Calculated results with some random noise added

When the In_Hf substitutional defect next to the Sc_Hf substitutional defect in baddeleyite-type HfO2 is calculated with approximate HSE06, the binding energy (positive if they attract) (In_Hf(0) + Sc_Hf(0) → In_Hf–Sc_Hf(0)) is -0.01 eV. When interstitially diffusing F in the -1 charge state in InP (F-43m) (zinc-blende) is calculated with approximate r2SCAN, the migration energy (in all three dimensions) is 1.48 eV.